# ML estimates for materials that may not exist (not calculations)

We ran ML-r2SCAN with hybrid band edges on a-Ti$_{0.9}$Zr$_{0.1}$O$_{1.71}$N$_{0.19}$ on silicon (remark: a learned potential made the glass; this method failed a lab check) and found that its electron barrier is 0.0 eV.
We ran ML-r2SCAN+U on CaLaCrMoO$_6$ (Pc, No. 7) and found that its hole mass is 5 m_e.
When amorphous Ga$_6$Ge$_{10}$As$_{14}$Se$_{70}$ is calculated with ML-r2SCAN+rVV10 (remark: a learned potential made the glass), the density is 4.3 g/cm³.
When tetragonal Rb$_2$HgO$_2$ (001) on a silicon carbide (100) (F$\bar{4}$3m) substrate, fit 2 is calculated with ML-r2SCAN+rVV10 with HSE06 band edges, the valence offset (film less substrate) is 0.9 eV.